Surrogate-model predictions

Calculations on La on Ge's site next to Sb on Ge's site in rutile GeO2 (P42/mnm) with estimated DFT-HSE06 yield a binding energy of the complex (energy released on pairing) for neutral defects of 3.35 eV.